Estimated by a model fitted to DFT

Within estimated HSE06, Ga on the Al sublattice next to substitutional Ni on the Al site in alpha-Al2O3 (R-3c) is found to have a stabilization energy of the pair in Ga_Al(0) + Ni_Al(+2) → Ga_Al–Ni_Al(+2) of -0.11 eV.